| Formula | Method | Remark | Gate threshold voltage shift [V] |
|---|---|---|---|
| a-SiO2/PmO_x/a-HfO2 (10.9×10¹⁴ Pm atoms/cm² in the interlayer) | ML-DFT-r2SCAN | a learned potential made the glass; this method failed a lab check; the HfO2 is largely crystalline | -0.55 |
| a-SiO2/a-HfO2 (oxide layer: 75% La + 25% Pb) | ML-DFT-r2SCAN | a learned potential made the glass; this method failed a lab check; the HfO2 is largely crystalline | -0.74 |